Estimates for ideal, clean interfaces

PdCoO$_2$(0001) [R$\bar{3}$m] covered by Nb$_3$Si$_2$(111) [P4/mbm] by ML-predicted r2SCAN+rVV10 -> work per unit area to separate the interface into two free surfaces 5.3 J/m2
VTc(100) [Pm$\bar{3}$m] covered by MnPd(001) [P4/mmm] by ML-predicted r2SCAN+rVV10 -> work per unit area to separate the interface into two free surfaces 4.8 J/m2
CuSe$_2$(010) [Pnnm] covered by Pd$_2$Ge(10$\bar{1}$0) [P$\bar{6}$2m] by ML-predicted r2SCAN+rVV10 -> work per unit area to separate the interface into two free surfaces 1.4 J/m2
Ba$_2$NF(0001) [R$\bar{3}$m] covered by NdRhO$_3$(100) [Pnma] by ML-predicted r2SCAN+rVV10 -> work per unit area to separate the interface into two free surfaces 1.6 J/m2
Pm-3m PdCu3(100) on Pm-3m VRh3(100) by ML-predicted r2SCAN+rVV10 -> work per unit area to separate the interface into two free surfaces 5 J/m2
BaSnO$_3$(100) [Pm$\bar{3}$m] covered by RuP$_2$(010) [Pnnm] by ML-predicted r2SCAN+rVV10 -> work per unit area to separate the interface into two free surfaces 1.4 J/m2
Ru$_2$Si(001) [Pnma] covered by YPt$_2$(100) [Fd$\bar{3}$m] by ML-predicted r2SCAN+rVV10 -> work per unit area to separate the interface into two free surfaces 3.4 J/m2
Cmc21 MoP2(010) on Pm-3n Mo3Ga(100) by ML-predicted r2SCAN+rVV10 -> work per unit area to separate the interface into two free surfaces 3.5 J/m2
TiSe$_2$(0001) [P$\bar{3}$m1] covered by Cu$_3$Au(111) [Pm$\bar{3}$m] by ML-predicted r2SCAN+rVV10 -> work per unit area to separate the interface into two free surfaces 1.1 J/m2
TaC(100) [Fm$\bar{3}$m] covered by Mo$_2$GaC(10$\bar{1}$0) [P6$_3$/mmc] by ML-predicted r2SCAN+rVV10 -> work per unit area to separate the interface into two free surfaces 1.9 J/m2
NaCl(001)–Rh(111) interface by ML-predicted r2SCAN+rVV10 (remark: this method failed a lab check: a work of adhesion's change between two substrates) -> reversible work per unit area to separate the interface into two free surfaces 0.5 J/m2
P-62m Pt2Ge(10-10) on P63/mmc Zr3Al3C5(0001) by ML-predicted r2SCAN+rVV10 -> work per unit area to separate the interface into two free surfaces 3.4 J/m2
Pnma Co2Si(101) on P4/mmm MnAl(001) by ML-predicted r2SCAN+rVV10 -> work per unit area to separate the interface into two free surfaces 4.4 J/m2
LaCu$_2$(0001) [P6/mmm] covered by TaSb$_2$(10$\bar{1}$) [C2/m] by ML-predicted r2SCAN+rVV10 -> work per unit area to separate the interface into two free surfaces 2 J/m2
ScAuSn(100) [F$\bar{4}$3m] covered by TaN(10$\bar{1}$0) [P$\bar{6}$m2] by ML-predicted r2SCAN+rVV10 (remark: this method failed a lab check: work of separation) -> work per unit area to separate the interface into two free surfaces 1.4 J/m2
YSe(100) [Fm$\bar{3}$m] covered by Mo(100) [Im$\bar{3}$m] by ML-predicted r2SCAN+rVV10 -> work per unit area to separate the interface into two free surfaces 2.1 J/m2